{"compound": "Ti2Ga32Mo2Pt", "space_group": "R3", "method": "ML-r²SCAN", "least unscreened plasma energy over polarisations [eV]": 2.89}
{"compound": "Hf4Sc10GaPt", "space_group": "No. 12", "method": "ML-r²SCAN", "least unscreened plasma energy over polarisations [eV]": 1.39}
{"compound": "HfZrPt6", "space_group": "No. 123", "method": "ML-r²SCAN", "least unscreened plasma energy over polarisations [eV]": 2.06}
{"compound": "MnV3Ru15Rh5Au8", "space_group": "No. 139", "method": "ML-r²SCAN", "least unscreened plasma energy over polarisations [eV]": 2.52}
{"compound": "Ca2ScRh5Si2", "space_group": "P4/mbm", "method": "ML-r²SCAN", "least unscreened plasma energy over polarisations [eV]": 2.71}
{"compound": "BaCeSi4Ni3Sb", "space_group": "No. 1", "method": "ML-r²SCAN", "least unscreened plasma energy over polarisations [eV]": 1.77}
{"compound": "Ca6Mg10Pd10Rh", "space_group": "P4/mmm", "method": "ML-r²SCAN", "least unscreened plasma energy over polarisations [eV]": 3.92}
{"compound": "Pd2AuSn2", "space_group": "No. 36", "method": "ML-r²SCAN", "least unscreened plasma energy over polarisations [eV]": 3.77}
{"compound": "BaPtSi", "space_group": "No. 160", "method": "ML-r²SCAN", "least unscreened plasma energy over polarisations [eV]": 1.70}
{"compound": "ScTi4Mg5", "space_group": "No. 1", "method": "ML-r²SCAN", "least unscreened plasma energy over polarisations [eV]": 1.51}
{"compound": "Mg2Zn3Cu5Ag9", "space_group": "P2/m", "method": "ML-r²SCAN", "least unscreened plasma energy over polarisations [eV]": 7.37}
{"compound": "SrIrSn2", "space_group": "No. 63", "method": "ML-r²SCAN", "least unscreened plasma energy over polarisations [eV]": 3.30}
{"compound": "Sc4Sn3Ir3Ru5", "space_group": "P-1", "method": "ML-r²SCAN", "least unscreened plasma energy over polarisations [eV]": 2.09}
{"compound": "Ho3Au4Sn4", "space_group": "No. 71", "method": "ML-r²SCAN", "least unscreened plasma energy over polarisations [eV]": 2.16}
{"compound": "Ca2AgAu4Sn3", "space_group": "No. 115", "method": "ML-r²SCAN", "least unscreened plasma energy over polarisations [eV]": 4.32}
{"compound": "Y3Cu6Ag5Hg", "space_group": "No. 71", "method": "ML-r²SCAN", "least unscreened plasma energy over polarisations [eV]": 3.41}